| formula | theory | remark | result |
|---|---|---|---|
| interface of Si0.6875Ge0.25Sn0.0625 with InAlAs (In fraction 0.8125), strained to GaAs (110) | ML-HSE06 with spin–orbit coupling | this method failed a lab check | ΔEc (In0.8125Al0.1875As relative to Si0.6875Ge0.25Sn0.0625) -0.09 eV |
| interface of AlGaAs (Al fraction 0.3125) with InGaAs (In fraction 0.0625), strained to GaAs (001) | ML-HSE06 with spin–orbit coupling | this method failed a lab check | ΔEc (In0.0625Ga0.9375As relative to Al0.3125Ga0.6875As) -0.33 eV |
| interface of GaAs0.625P0.125Sb0.25 with In0.3125Al0.6875As0.4375P0.5625, strained to GaAs (001) | ML-HSE06 with spin–orbit coupling | this method failed a lab check | ΔEc (In0.3125Al0.6875As0.4375P0.5625 relative to GaAs0.625P0.125Sb0.25) 0.01 eV |
| interface of Zn0.125Mg0.875S0.6875Te0.3125 with InAlP (In fraction 0.25), strained to GaAs (001) | ML-HSE06 with spin–orbit coupling | this method failed a lab check | ΔEc (In0.25Al0.75P relative to Zn0.125Mg0.875S0.6875Te0.3125) -0.43 eV |
| interface of GaAsSb (Sb fraction 0.8125) with In0.125Al0.4375Ga0.4375Sb, strained to InP (001) | ML-HSE06 with spin–orbit coupling | this method failed a lab check | ΔEc (In0.125Al0.4375Ga0.4375Sb relative to GaAs0.1875Sb0.8125) 0.17 eV |
| interface of InGaSb (In fraction 0.1875) with InAsSb (Sb fraction 0.0625), strained to In0.625Al0.375P (001) | ML-HSE06 with spin–orbit coupling | this method failed a lab check | ΔEc (InAs0.9375Sb0.0625 relative to In0.1875Ga0.8125Sb) -0.72 eV |
| interface of InGaAs (In fraction 0.1875) with InAlAs (In fraction 0.5), strained to InP (110) | ML-HSE06 with spin–orbit coupling | this method failed a lab check | ΔEc (In0.5Al0.5As relative to In0.1875Ga0.8125As) 0.54 eV |
| interface of GaAsSb (Sb fraction 0.6875) with InAlAs (In fraction 0.25), strained to GaSb (001) | ML-HSE06 with spin–orbit coupling | this method failed a lab check | ΔEc (In0.25Al0.75As relative to GaAs0.3125Sb0.6875) 0.34 eV |
| In0.25Ga0.75As0.375P0.625/In0.4375Ga0.5625As0.8125P0.1875 on GaSb(001) | ML-HSE06 with spin–orbit coupling | this method failed a lab check | ΔEc (In0.4375Ga0.5625As0.8125P0.1875 relative to In0.25Ga0.75As0.375P0.625) -0.18 eV |
| In0.25Ga0.75P0.9375Sb0.0625/Si0.78125Ge0.09375Sn0.125 on Si(001) | ML-HSE06 with spin–orbit coupling | this method failed a lab check | ΔEc (Si0.78125Ge0.09375Sn0.125 relative to In0.25Ga0.75P0.9375Sb0.0625) -0.41 eV |
| interface of SiSn (Sn fraction 0.125) with SiGe (Ge fraction 0.3125), strained to Ge (001) | ML-HSE06 with spin–orbit coupling | this method failed a lab check | ΔEc (Si0.6875Ge0.3125 relative to Si0.875Sn0.125) -0.02 eV |
| In0.5Ga0.5As0.5P0.5/ZnS0.1875Se0.8125 on GaP(001) | ML-HSE06 with spin–orbit coupling | this method failed a lab check | ΔEc (ZnS0.1875Se0.8125 relative to In0.5Ga0.5As0.5P0.5) 0.23 eV |